Crystal  Symmetry  Method  Estimated band gap [eV]
potassium lithium thorium selenide (KLiThSe3)  Cmcm  ML-HSE06  3.17
magnesium copper phosphide (MgCu2P2)  P-3m1  ML-HSE06  0.00